crystal; symmetry; method; Young's modulus E [GPa]
Th4B7 (thorium boride); P21/c; ML-r2SCAN meta-GGA; 229